Estimates from a network trained on simulations for known or invented materials (not first-principles results).

When Ta3Nb2In (C2/m) is calculated with ML-r²SCAN, the absorption of a small sphere in water (700 to 1350 nm) is 4.01 μm²/μm³. We ran ML-r²SCAN on SnRu<sub>2</sub>As (P4/mmm, #123) and found that its absorption of a small sphere in water (700 to 1350 nm) is 5.83 μm²/μm³. We ran ML-r²SCAN on Ni<sub>4</sub>Ga<sub>8</sub>In<sub>3</sub>Zn<sub>6</sub>Y<sub>5</sub> (P-4m2, #115) and found that its absorption of a small sphere in water (700 to 1350 nm) is 5.73 μm²/μm³. We ran ML-r²SCAN on Bi<sub>3</sub>Au<sub>2</sub>PtEr<sub>3</sub> (P-62m, #189) and found that its absorption of a small sphere in water (700 to 1350 nm) is 3.91 μm²/μm³. When Th<sub>3</sub>SiBi<sub>2</sub> (C2/m, #12) is calculated with ML-r²SCAN+rVV10, the absorption of a small sphere in water (700 to 1350 nm) is 5.72 μm²/μm³. We ran ML-r²SCAN on IrRuZrHf (P4mm, #99) and found that its absorption of a small sphere in water (700 to 1350 nm) is 6.58 μm²/μm³. We ran ML-r²SCAN on InFe<sub>2</sub>S<sub>3</sub> (P-3m1, #164) and found that its absorption of a small sphere in water (700 to 1350 nm) is 7.72 μm²/μm³. When TaCa<sub>2</sub>Te<sub>4</sub> (R-3m, #166) is calculated with ML-r²SCAN, the absorption of a small sphere in water (700 to 1350 nm) is 5.17 μm²/μm³. When AlCo3 (P63/mmc) is calculated with ML-r²SCAN, the absorption of a small sphere in water (700 to 1350 nm) is 3.96 μm²/μm³. We ran ML-r²SCAN on AlY<sub>2</sub>H<sub>2</sub> (I4/mmm, #139) and found that its absorption of a small sphere in water (700 to 1350 nm) is 6.01 μm²/μm³. When InLu<sub>3</sub>N<sub>2</sub> (P6<sub>3</sub>/mmc, #194) is calculated with ML-r²SCAN, the absorption of a small sphere in water (700 to 1350 nm) is 6.46 μm²/μm³. We ran ML-r²SCAN on Ac2ZnGe3 (Fmmm) and found that its absorption of a small sphere in water (700 to 1350 nm) is 5.70 μm²/μm³. We ran ML-r²SCAN on GaRu<sub>2</sub>La<sub>3</sub> (Cmmm, #65) and found that its absorption of a small sphere in water (700 to 1350 nm) is 4.12 μm²/μm³. We ran ML-r²SCAN on V<sub>5</sub>Nb<sub>2</sub>Si<sub>2</sub>Ge<sub>2</sub> (P2<sub>1</sub>/c, #14) and found that its absorption of a small sphere in water (700 to 1350 nm) is 4.49 μm²/μm³. We ran ML-r²SCAN on Y3Sc4Zn3Ag3Ir3 (P21/m) and found that its absorption of a small sphere in water (700 to 1350 nm) is 5.40 μm²/μm³. When PdZr<sub>3</sub>N (Cmcm, #63) is calculated with ML-r²SCAN, the absorption of a small sphere in water (700 to 1350 nm) is 4.78 μm²/μm³. When PdRhSrGe<sub>2</sub> (I-4m2, #119) is calculated with ML-r²SCAN, the absorption of a small sphere in water (700 to 1350 nm) is 8.39 μm²/μm³. When Cu<sub>4</sub>Zr<sub>3</sub>Ag (I4/mmm, #139) is calculated with ML-r²SCAN, the absorption of a small sphere in water (700 to 1350 nm) is 5.91 μm²/μm³. We ran ML-r²SCAN on SrCo2In5 (Immm) and found that its absorption of a small sphere in water (700 to 1350 nm) is 4.85 μm²/μm³. We ran ML-r²SCAN on Rh<sub>6</sub>RuAg<sub>6</sub>Hf<sub>4</sub>Ca<sub>6</sub> (Cm, #8) and found that its absorption of a small sphere in water (700 to 1350 nm) is 5.76 μm²/μm³. When Ca2MgIr4Ga3 (P-4m2) is calculated with ML-r²SCAN, the absorption of a small sphere in water (700 to 1350 nm) is 4.78 μm²/μm³. We ran ML-r²SCAN on LaPt3Al2 (P6/mmm) and found that its absorption of a small sphere in water (700 to 1350 nm) is 4.61 μm²/μm³. We ran ML-r²SCAN on Pt<sub>5</sub>CaGe<sub>2</sub> (P321, #150) and found that its absorption of a small sphere in water (700 to 1350 nm) is 4.84 μm²/μm³. When ScZnNiW (F-43m, #216) is calculated with ML-r²SCAN, the absorption of a small sphere in water (700 to 1350 nm) is 5.21 μm²/μm³. We ran ML-r²SCAN+rVV10 on Ga<sub>6</sub>Sc<sub>4</sub>Se<sub>2</sub>S<sub>3</sub> (P-62m, #189) and found that its absorption of a small sphere in water (700 to 1350 nm) is 4.84 μm²/μm³. When Sr2HfAl7 (P-4m2) is calculated with ML-r²SCAN, the absorption of a small sphere in water (700 to 1350 nm) is 4.69 μm²/μm³. When MgPtCdGa (P-3m1) is calculated with ML-r²SCAN, the absorption of a small sphere in water (700 to 1350 nm) is 6.53 μm²/μm³. We ran ML-r²SCAN+rVV10 on BaCuY2 (P4/nmm) and found that its absorption of a small sphere in water (700 to 1350 nm) is 7.14 μm²/μm³. When Al<sub>2</sub>GaSc<sub>6</sub> (P4<sub>2</sub>/mnm, #136) is calculated with ML-r²SCAN, the absorption of a small sphere in water (700 to 1350 nm) is 4.93 μm²/μm³. When MgZr6Zn5GaIr (P-3m1) is calculated with ML-r²SCAN, the absorption of a small sphere in water (700 to 1350 nm) is 4.11 μm²/μm³. We ran ML-r²SCAN on CuNiSc<sub>2</sub> (Amm2, #38) and found that its absorption of a small sphere in water (700 to 1350 nm) is 5.74 μm²/μm³. We ran ML-r²SCAN on Sn<sub>2</sub>La (Cmmm, #65) and found that its absorption of a small sphere in water (700 to 1350 nm) is 5.10 μm²/μm³.